Surrogate-model predictions

La2BiO2 (101) (I4/mmm)/PaAs (100) (Fm-3m) interface
functional: ML-predicted r²SCAN+rVV10
W_sep: 1.25 J/m²

Cu (110) (Fm-3m)/Nb5Te4 (100) (I4/m) interface
functional: ML-predicted r²SCAN+rVV10
W_sep: 0.87 J/m²

WB (001) (I41/amd)/FeRh (110) (Pm-3m) interface
functional: ML-predicted r²SCAN+rVV10
W_sep: 4.63 J/m²

P-6m2 MoP(0001) on P6/mmm LaCu2(10-11)
functional: ML-predicted r²SCAN+rVV10
W_sep: 3.28 J/m²